# Neural-network predictions for materials that may not exist

tetragonal Y3ScIn4 (space group P4/mmm) | ML-r²SCAN | plasma frequency ω_p: 3.47 eV
tetragonal Rh2IrCu (space group P4/mmm) | ML-r²SCAN | plasma frequency ω_p: 6.45 eV
hexagonal SrZr3Pd20 (space group P6/mmm) | ML-r²SCAN | plasma frequency ω_p: 3.27 eV
SnSe3 (space group Pbcm) | ML-r2SCAN+rVV10 | plasma frequency ω_p: 1.34 eV
orthorhombic NdRhSn (space group Pnma) | ML-r²SCAN | plasma frequency ω_p: 3.02 eV
tetragonal Nb3Rh2Ir (space group P4/mmm) | ML-r²SCAN | plasma frequency ω_p: 7.23 eV
cubic LaTi8Cd2N8 (space group P-43m) | ML-r²SCAN | plasma frequency ω_p: 2.74 eV
triclinic Ca2Ti5Zn5 (space group P-1) | ML-r²SCAN | plasma frequency ω_p: 1.54 eV
tetragonal Ca2CeGaO (space group P4/mmm) | ML-r²SCAN | plasma frequency ω_p: 1.36 eV
trigonal CoPd7Cu4 (space group P-3m1) | ML-r²SCAN | plasma frequency ω_p: 5.54 eV
monoclinic V3Ni2Te2Pd2 (space group Cm) | ML-r2SCAN+rVV10 | plasma frequency ω_p: 1.48 eV
monoclinic Sr3Ni4Ga2 (space group C2/m) | ML-r²SCAN | plasma frequency ω_p: 3.54 eV
orthorhombic Ga3Hg (space group Pnma) | ML-r2SCAN, from the Fermi surface | average plasma frequency: 6.59 eV
Ni2Au (space group P-3) | ML-r²SCAN | plasma frequency ω_p: 5.38 eV
rhombohedral Ca3Ce3MgTe8 (space group R-3m) | ML-r2SCAN+rVV10 | plasma frequency ω_p: 0.82 eV
tetragonal Ru4AlMo5 (space group P4/mmm) | ML-r²SCAN | plasma frequency ω_p: 5.58 eV